Machine-learning estimates, not calculations

- orthorhombic FeAl6(001)/cubic Li2Te(110) interface: ML-predicted r²SCAN+rVV10 (remark: this method failed a lab check: work of separation) work of separation per unit area 0.6 J/m²
- orthorhombic Ni2Ge(100)/hexagonal VB2(10-11) interface: ML-predicted r²SCAN+rVV10 work of separation per unit area 3 J/m²